Surrogate-model predictions for materials that may not exist (not simulated directly).

interface between Cd(0001) and SiO2(100) (rutile structure)
functional: ML-r2SCAN+rVV10 with HSE06 band edges
φBn: 1.68 eV

Ca3Y2Pt4 [P21/c]
functional: ML-r2SCAN+rVV10
formation enthalpy: -1.07 eV atom⁻¹

MgGe3S4 [P-43m], (100) surface
functional: ML-r2SCAN meta-GGA
surface energy σ: 0.18 J m-2

Pnma Ni2Si(100) on Fm-3m Mg2Si(110)
functional: ML-r2SCAN+rVV10 with HSE06 band edges
remark: this method failed a lab check
φBn: 0.20 eV

LaAlO3/YInO3 heterojunction, pseudomorphic on PbSn0.5Ti0.5O3(001)
functional: an ML model of a dielectric-dependent hybrid + spin-orbit coupling
remark: this method failed a lab check
conduction band offset Ec(second layer) − Ec(first layer): -0.46 eV

Ca5V3O13 [P63/m], at 300 K
functional: ML-r2SCAN+U
lattice contribution to thermal conductivity in the isotopically pure limit: 1.31 W m-1 K-1

Cs2MgPuO6 [I4/mmm]
functional: ML-r2SCAN+U
average electron effective mass: 9.8 m_0

BiScO3/LaInO3 heterojunction, pseudomorphic on KTa0.25Nb0.75O3(001)
functional: an ML model of a dielectric-dependent hybrid + spin-orbit coupling
remark: this method failed a lab check
valence band offset Ev(first layer) − Ev(second layer): 0.67 eV

CsTeSe3 [P21/c], nitrogen atom occupying a selenium lattice site (N_Se)
functional: ML-r2SCAN+rVV10 with HSE06 band edges
remark: further charges may be stable
transition level ε(0/-1) measured from the VBM: 0.23 eV

amorphous Si-K-B-Zr-O (cation ratio Si:K:B:Zr = 59:18:16:7)
functional: ML-r2SCAN with HSE06's shift
remark: a learned potential made the glass; this method failed a lab check
predicted Tauc gap: 6.11 eV

ZnRh2O4 spinel
functional: ML-HSE06 hybrid DFT
high-frequency dielectric constant ε∞: 5.75

β-Al1.25In0.5Ga0.25O3/β-Ga2O3 heterojunction, pseudomorphic on β-Al0.25Ga1.75O3(001)
functional: an ML model of a dielectric-dependent hybrid + spin-orbit coupling
remark: this method failed a lab check
valence band offset Ev(first layer) − Ev(second layer): -0.08 eV

K2NaLu3Se4S2O24 [R-3]
functional: ML-r2SCAN meta-GGA
average electron effective mass: 0.68 m_0

ordered AlSb0.5As0.5 [I-42d]
functional: ML-r2SCAN+rVV10
remark: without LO-TO splitting
ω_max(Γ): 366 cm-1

amorphous Si-Pb-O (cation ratio Si:Pb = 63:37)
functional: ML-r2SCAN+rVV10
remark: a learned potential made the glass
ρ: 4.79 g/cm³

PBi3O7 [P1]
functional: ML-r2SCAN+rVV10
G-modulus: 33.2 GPa

Ba3Sc4Al2Ag4IrO17 [P1]
functional: ML-HSE06, on the structure from r2SCAN
high-frequency dielectric constant (HSE06): 4.92

NiRhCu3 [Cc]
functional: ML-r2SCAN meta-GGA
ωp: 3.70 eV

AlAs/AlAs on InAs(001)
functional: ML-HSE06 + spin-orbit coupling
remark: this method failed a lab check
conduction band offset Ec(second layer) − Ec(first layer): 0.01 eV

P-31m Li2ZrF6(10-10) on Cmcm AgCuS(001)
functional: ML-r2SCAN+rVV10
remark: this method failed a lab check
work of separation: 0.29 J m-2

Ca3HgO4 [Cmcm]
functional: ML-r2SCAN+rVV10
mh*: 1.42 m_0

Co7Ta8Ag24 [P-3m1]
functional: ML-r2SCAN meta-GGA
formation enthalpy: 0.08 eV atom⁻¹

Si8H12BaN2O8 [P21/c]
functional: ML-r2SCAN+rVV10
mh*: 10.6 m_0

Zr2SiMo3O12 [C2]
functional: ML-r2SCAN+U
remark: without LO-TO splitting
ω_max(Γ): 890 cm-1